AgScPuS4 (space group Imma) was studied in ML-r²SCAN, where its electron effective mass equals 6.0 electron masses.
HgLiAsO$_{4}$ (space group No. 9) was studied in ML-r²SCAN, where its electron effective mass equals 0.42 electron masses.
Within ML-r²SCAN+rVV10, PdAgCs$_{2}$Br$_{5}$ (space group No. 123) is found to have an electron effective mass of 0.45 electron masses.
Within ML-r²SCAN, Tl$_{2}$PdAs$_{2}$O$_{4}$Cl$_{2}$ (space group No. 2) is found to have an electron effective mass of 1.51 electron masses.